Machine-learning estimates, not calculations

rhombohedral Ba₂NF(0001) with a MAX-phase Zr₂InN(0001) overlayer by surrogate r2SCAN+rVV10 (remark: this method failed a lab check: work of separation) -> ideal work of separation (W_sep) 1.3 J m-2